Estimated by a model fitted to DFT

| Formula | Case | Functional | Remark | Transition level above valence band (+1/0) [eV] |
|---|---|---|---|---|
| bulk hexagonal BN | one N atom in place of a host B atom paired with a single Cr interstitial at nearest-neighbour distance | ML-HSE06 | shallow levels aren't counted | 2.9 |